# Values estimated by a neural network

interface of SrSnO₃ with KₓAg₁₋ₓTaO₃ (x = 0.5), (001) orientation, at the in-plane lattice constant of BaTiO₃; an ML model of a dielectric-dependent hybrid + SOC (remark: this method failed a lab check); conduction-band offset (K₀.₅Ag₀.₅TaO₃ minus SrSnO₃): -0.15 eV
BiIn₂Na (space group I4/mmm, no. 139); ML-HSE06; estimated bandgap: 0.00 eV
F₆Na₂Sn (space group P2₁/c, no. 14); ML-r2SCAN; electron effective mass m*: 0.75 m₀
Cs2Tb6Au2SnSb3 (space group P4mm); ML-r2SCAN+rVV10 (remark: 4f levels left out); estimated bandgap: 0.00 eV
Al₃Sc(111)/Mo₂C(110) (ζ-Fe2N structure) interface; ML-r2SCAN+rVV10 (remark: this method failed a lab check); W_sep: 3.64 J m-2
P63/mmc WS2(0001) on I-42d CuInS2(110), fit 2; ML-r2SCAN+rVV10 (remark: this method failed a lab check); W_sep: 0.27 J m-2
CuPdV₄ (space group P4/mmm, no. 123), (1 1 3) slab; ML-r2SCAN; surface energy γ: 2.32 J m-2
As₄Ca₃Ga₂ (space group Pnnm, no. 58), (1 1 0) slab, from the bulk band edges; ML-HSE06; E_vac − E_VBM: 3.72 eV
Na in the Al matrix (T = 800 K); ML-r2SCAN; free energy change per solute atom on segregation from the bulk to grain boundaries: -0.76 eV
Bi₅Cl₄I₄O₈Sc₃ (space group Pmm2, no. 25); ML-DD-RSH-CAM with spin-orbit coupling; estimated bandgap: 2.56 eV
Hf₆ISb (space group Pm-3, no. 200), (2 2 1) slab; ML-r2SCAN; surface energy γ: 1.36 J m-2
FeO₆PdPtSc (space group Cccm, no. 66), at 300 K; ML-r2SCAN+U; lattice thermal conductivity without isotope scattering: 14.0 W/m·K
CoGe (space group Pnma), Ge and Co on each other's sites, charge: 0; ML-r2SCAN; close anti-site pair energy: 3.27 eV
AcInMnO₆ (space group Pm, no. 6); ML-r2SCAN; ΔEf: -2.17 eV atom⁻¹
Ge(110) contacted by TiPdGe; ML-r2SCAN with HSE06 band edges (remark: this method failed a lab check); electron barrier height: 0.53 eV
K₂Ge₂O₄·H₂O (space group C2/c, no. 15); ML-r2SCAN; effective mass of holes: 7.9 m₀
Pd₈SbTe₂ (space group C2/m, no. 12), (1 0 0) slab; ML-r2SCAN; work function φ: 4.66 eV
MgTe (space group P6₃/mmc, no. 194), magnesium interstitial migration, path: the easiest; ML-r2SCAN+rVV10 on a learned potential's paths; migration energy ΔEm: 0.61 eV
RbNbF6 (space group R-3); ML-HSE06; high-frequency dielectric constant: 2.06
Mn (space group P4₁32, no. 213), dilute La solute; ML-r2SCAN; E_sol relative to the pure solute element: 1.91 eV
MgO₁₂RaTa₄ (space group Cmmm, no. 65), (0 1 0) slab; ML-r2SCAN; E_vac − E_VBM: 6.70 eV
a-In₀.₆₇Zn₀.₁₇Ga₀.₁₆O₁.₄₂; ML-r2SCAN+rVV10 (remark: a learned potential made the glass); formation energy: -1.78 eV atom⁻¹
Ag₅Ga₃Zn₂ (space group C2/c, no. 15), (1 0 1) slab; ML-r2SCAN; surface energy γ: 0.75 J m-2
film of Cr₃Mo on amorphous HfO₂, with 4.5 interfacial O atoms per nm²; ML-r2SCAN (remark: a learned potential made the glass; this method failed a lab check); effective gate work function φm,eff: 4.21 eV